Surrogate-model predictions for known or invented materials (not first-principles results).

| Crystal | Space group | System | Functional | Remark | Transition level above valence band (+1/0) [eV] |
|---|---|---|---|---|---|
| Rb2BaPa2S7 | I4/mmm | S(Pa) | ML-r²SCAN+rVV10 with HSE06 band edges | further charges may be stable | 0.65 |
| C13H15Cl2NO2 | P-1 | O vacancy | ML-r²SCAN with HSE06 band edges | further charges may be stable | 0.47 |
| MgOsH8 | I-4 | P(H) | ML-HSE06 hybrid DFT | further charges may be stable | 1.51 |
| Cu2Al2Te3Se | C2 | Si(Al) | ML-r²SCAN+rVV10 with HSE06 band edges | further charges may be stable | 1.30 |
| NbS3 | P-1 | F(S) | ML-HSE06 hybrid DFT | further charges may be stable | 0.33 |
| ordered Sr1.5Ca0.5Si | Ibam | Ca(i) | ML-r²SCAN with HSE06 band edges | further charges may be stable | 0.72 |
| LaSiP3 | P21/c | S(P) | ML-HSE06 hybrid DFT | further charges may be stable | 1.25 |
| ordered Ga0.75Al0.25P | I-42m | Ge(Ga) | ML-HSE06 hybrid DFT | further charges may be stable | 2.17 |